Machine-learning estimates, not calculations

SiC, S_C-V_C pair [+1], 3C / ML-estimated r2SCAN / hopping barrier for long-range diffusion: 4.8 eV
Si2N2O (Cmc21), Cl on N's site next to O on N's site / ML-HSE06 / charge-conserving binding energy for Cl_N(-2) + O_N(-1) → Cl_N–O_N(-3): 0.23 eV
rock-salt ZrN, Br(N) diffusing via V(N) / surrogate r2SCAN / hopping barrier for long-range diffusion: 3.71 eV
theta-Al2O3, complex of Sn substituting for Al and Si on the Al sublattice at nearest-neighbour separation / ML-HSE06 / charge-conserving binding energy for Si_Al(+1) + Sn_Al(-1) → Si_Al–Sn_Al(0): 0.81 eV